Estimates, from a fitted model

For each compound: ML-estimated thermal conductivity [W/(m K)]; ML-estimated bulk modulus [gigapascals]; ML-estimated atomic volume [Å³]; ML-estimated Debye θ [kelvin]
TaKI₆ | 0.59 10.0 41.2 89.5
SiTl₈S₆ | 0.46 19.7 27.6 115
Pd₂ZnSe₃ | 2.5 63 20.3 224
NbCu₃S₂Se₂ | 2.9 42.2 21.3 267
ZnGeSb₂ | 7.4 57 28.1 259
CaSiNiO₄ | 4.0 121 11.34 609
BiAg₉Se₆ | 0.20 53 22.3 147
AgTl₃S₂ | 0.45 24.0 25.8 117
CaRu₄Ge₁₂ | 3.0 129 17.14 358
BeAl₁.₉₅S₀.₀₅O₄ | 24 238 8.26 1022
LiNaS | 4.2 36.2 17.88 445
Ni₀.₅Cr₀.₅Ga₂ | 16 114 14.45 349
Li₂Rb₂STe | 1.3 22.4 28.0 217
Ge₀.₂₆Pb₀.₇₄S | 0.66 36.8 25.2 186
ZnSnP0.48As1.52 | 2.8 64 24.4 293
NdIn₄Sb₁₂ | 4.9 43.4 29.1 191